# Estimates from a network trained on simulations (not calculations)

| crystal | space group | case | theory | remark | result |
|---|---|---|---|---|---|
| bcc V(100) on cubic YSb(100) | - | - | ML-r²SCAN+rVV10 | this method failed a lab check | work of separation 2.29 J/m² |
| orthorhombic SrN6(113)/cubic Si(111) heterostructure, fit 2 | - | - | ML-r²SCAN+rVV10 with HSE06 band edges | - | valence offset (film less substrate) -2.85 eV |
| La5Si3/diamond(100) Schottky junction | - | - | ML-r²SCAN with HSE06 band edges | this method failed a lab check | electron barrier 4.26 eV |
| AlGaAs (Al content 37.5%)/CdMgS (Cd content 81.25%) heterostructure, (001) orientation, at the in-plane lattice constant of GaAs | - | - | ML-HSE06 + spin-orbit coupling | this method failed a lab check | electron barrier from the first layer into the second -0.80 eV |
| Sc5PdPb3 | No. 193 | (10-11) surface plane | ML-r²SCAN | - | surface energy 1.15 J/m2 |
| PdGeBi | No. 216 | (100) surface plane | ML-r²SCAN | - | surface energy 0.47 J/m2 |
| orthorhombic BaAu2P4(001) on hexagonal NaO(10-10) | - | - | ML-r²SCAN+rVV10 | this method failed a lab check | work of separation 1.35 J/m² |
| β-(Al0.375Ga0.625)2O3/β-Al0.75In0.5Ga0.75O3 heterostructure, (001) orientation, at the in-plane lattice constant of β-Ga2O3 | - | - | an ML model of a dielectric-dependent hybrid + spin-orbit coupling | this method failed a lab check | electron barrier from the first layer into the second -0.57 eV |
| Ca5Zn3 | I4/mcm | (105) surface | ML-r²SCAN | - | surface energy 0.63 J/m2 |
| δ-ZnCl2(110) covered by δ-NbN(100), fit 3 | - | - | ML-r²SCAN+rVV10 with HSE06 band edges | this method failed a lab check | electron barrier 1.21 eV |
| Ba3SrSi4 | No. 8 | - | ML-r²SCAN | - | predicted band gap 0.00 eV |
| CuIr2Te4 | No. 227 | - | ML-HSE | - | predicted band gap 0.00 eV |
| PtSe2 monolayer contacted by IrO2(110) | - | - | ML-r²SCAN+rVV10 with HSE06 band edges | this method failed a lab check | electron barrier 1.06 eV |
| Ba12Ir6Zr5TiO36 | No. 47 | - | ML-GGA-PBEsol | - | formation energy -2.57 eV/atom |
| Ta4Re4C | No. 123 | (203) surface plane | ML-RPBE | - | adsorption energy of N by RPBE -1.97 eV |
| Ca2SiS4 | No. 14 | - | ML-r²SCAN | - | electronic permittivity by r2SCAN 4.77 |
| Sc2Mn3Ir | No. 194 | - | ML-r²SCAN | - | formation energy -0.47 eV/atom |
| amorphous Si0.66Ta0.28Y0.06O2.11 | - | - | ML-r²SCAN | a learned potential made the glass | formation energy -2.98 eV/atom |
| amorphous PTaO5 on SiGe3 | - | - | ML-r²SCAN with hybrid band edges | a learned potential made the glass; this method failed a lab check | electron barrier 1.66 eV |
| BaSi/AlGaN2(000-1) Schottky junction | - | - | ML-r²SCAN | - | interface energy 1.12 J/m² |
| K2TeBr6 | Fm-3m | (110) surface, from the bulk band edges | ML-r²SCAN+rVV10 | - | ionization potential 6.51 eV |
| CuYb2IrTe6 | P1 | - | ML-r²SCAN | - | shear modulus 16.7 GPa |
| CaCl2 bilayer | - | - | ML-r²SCAN+rVV10 | this method failed a lab check | work of separation 0.194 J/m² |
| Re2ZnGa2 | No. 139 | - | ML-r²SCAN | - | formation energy 0.09 eV/atom |
| Fe(110) on top of NaF(001) | - | - | ML-r²SCAN+rVV10 with HSE06 band edges | - | electron barrier 3.39 eV |
| Na(110) on top of Sn-ended SrSnO3(010) | - | - | ML-r²SCAN+rVV10 with HSE06 band edges | - | electron barrier -0.15 eV |
| tetragonal Nb3B2(110) on hexagonal CdS(10-10) | - | - | ML-r²SCAN+rVV10 | this method failed a lab check | work of separation 2.36 J/m² |
| Ti7Tl4InIr4 | I4/mmm | - | ML-r²SCAN | - | predicted band gap 0.00 eV |
| Sr9Sb3N2 | No. 164 | - | ML-r²SCAN | - | formation energy -0.98 eV/atom |
| α-In2Se3 monolayer (tetrahedral In down) contacted by ZrC(100) | - | - | ML-r²SCAN+rVV10 with HSE06 band edges | this method failed a lab check | electron barrier 0.19 eV |
| ZrWC2 | No. 166 | (10-14) surface plane | ML-r²SCAN | - | surface energy 1.43 J/m2 |
| Hf5P2Te4 bilayer | - | - | ML-r²SCAN+rVV10 | this method failed a lab check | work of separation 0.379 J/m² |